Properties predicted by machine learning for known or invented materials:

With ML-DFT (r2SCAN), we obtain for an isolated Cu solute atom in palladium a solution energy relative to the elemental solute of -0.19 eV.

With ML-DFT (r2SCAN), we obtain for a dilute Mn solute in Ag [Fm-3m] a solution energy relative to the elemental solute of 0.21 eV.

Calculations on an isolated S solute atom in cubic ruthenium [Im-3m, cubic] with ML-DFT (r2SCAN) yield a solution energy relative to the elemental solute of 1.48 eV.

With ML-DFT (r2SCAN), we obtain for an isolated Cu solute atom in hexagonal aluminum [P6₃/mmc, hexagonal] a solution energy relative to the elemental solute of -0.01 eV.